Learned estimates of DFT results for known or invented materials

* La3Y4 (I4/mmm): ML-r²SCAN (remark: without LO-TO splitting) maximum zone-center phonon frequency (no LO-TO splitting) 139 cm^-1
* Sr2Ir3Se9 (I23): ML-r²SCAN (remark: without LO-TO splitting) maximum zone-center phonon frequency (no LO-TO splitting) 250 cm^-1
* K3Mn3As2 (R-3m): ML-r²SCAN (remark: without LO-TO splitting) maximum zone-center phonon frequency (no LO-TO splitting) 255 cm^-1
* La8Co5Te7 (P4mm): ML-r²SCAN (remark: without LO-TO splitting) maximum zone-center phonon frequency (no LO-TO splitting) 218 cm^-1
* Lu3NbO7 (C222_1): ML-r²SCAN (remark: without LO-TO splitting) maximum zone-center phonon frequency (no LO-TO splitting) 883 cm^-1
* potassium strontium orthophosphate (Pnma): ML-r²SCAN (remark: without LO-TO splitting) maximum zone-center phonon frequency (no LO-TO splitting) 1100 cm^-1
* ordered NiSe0.5Te0.5 (Cmm2): ML-r²SCAN (remark: without LO-TO splitting) maximum zone-center phonon frequency (no LO-TO splitting) 252 cm^-1
* CuMnGeS3 (Cm): ML-r²SCAN (remark: without LO-TO splitting) maximum zone-center phonon frequency (no LO-TO splitting) 351 cm^-1
* Li4B4C21 (R3m): ML-r²SCAN (remark: without LO-TO splitting) maximum zone-center phonon frequency (no LO-TO splitting) 1521 cm^-1
* ZnMn(CO3)2 (Cm): ML-r2SCAN+U (remark: without LO-TO splitting) maximum zone-center phonon frequency (no LO-TO splitting) 1481 cm^-1
* CsCd4P3 (P-1): ML-r2SCAN+rVV10 (remark: without LO-TO splitting) maximum zone-center phonon frequency (no LO-TO splitting) 298 cm^-1
* K2PNbO6 (R3): ML-r2SCAN+U (remark: without LO-TO splitting) maximum zone-center phonon frequency (no LO-TO splitting) 972 cm^-1